# Machine-learning estimates (not first-principles results)

[ML-r2SCAN+U] TiNi9Bi2O21 (P-1, no. 2): cell volume per atom = 10.4 Å3/atom
[ML-r²SCAN] CrRh2P (Pnma, no. 62): cell volume per atom = 13.5 Å3/atom
[ML-r2SCANh] ZrSi26C27 (F-43m): cell volume per atom = 10.3 Å3/atom
[ML-r2SCAN+rVV10] TlSbO3 (P-4m2): cell volume per atom = 16.3 Å3/atom
[ML-r²SCAN] Eu3Ti3Sb4 (P21/m, no. 11): cell volume per atom = 26.8 Å3/atom
[ML-r²SCAN] Ba2CuMg6Ga (R-3m, no. 166): cell volume per atom = 28.2 Å3/atom
[ML-r²SCAN] Ga3Al4 (R-3m, no. 166): cell volume per atom = 16.7 Å3/atom
[ML-r2SCAN+rVV10] CsBaSb (Pnma, no. 62): cell volume per atom = 47.8 Å3/atom
[ML-r2SCAN+D4] TlPt2Se3 (P-3m1, no. 164): cell volume per atom = 24.1 Å3/atom
[ML-r²SCAN] MgInVO4 (Cmcm, no. 63): cell volume per atom = 12.4 Å3/atom
[ML-r2SCAN+rVV10] Bi2AlS4Br (C2/m, no. 12): cell volume per atom = 23.3 Å3/atom
[ML-r2SCAN+rVV10] Zn3TeSe2 (Cc, no. 9): cell volume per atom = 24.3 Å3/atom
[ML-rev-vdW-DF2] Fr2Sn2S3 (P213, no. 198): cell volume per atom = 37.2 Å3/atom
[ML-r²SCAN] Th4ZnSbAl2 (R-3m): cell volume per atom = 27.4 Å3/atom
[ML-r²SCAN] Ba3Ca2Ge2N6 (C2/c, no. 15): cell volume per atom = 18.1 Å3/atom
[ML-r²SCAN] Sc4VCr7B8C4 (Amm2, no. 38): cell volume per atom = 9.81 Å3/atom